crystal & space group & system & theory & result \\
\hline
tetragonal Co2 La1 Sn2 & #139 & (001) face & ML-RPBE & O adsorption energy (RPBE) -1.1 eV \\
tetragonal Ga2 Sc1 Zn1 & #123 & (111) face & an ML model of the study of adsorption in HSE06 (starting from r2SCAN's structures) & adsorption energy E_ads of H at the HSE06 level -0.3 eV \\
cubic Ag6 Au2 Li3 Zn1 & #225 & (110) face & ML-r²SCAN & H adsorption energy (r2SCAN) -0.1 eV \\
In2Co3P & R-3m & (0001) surface & ML-RPBE & H adsorption energy (RPBE) -0.4 eV \\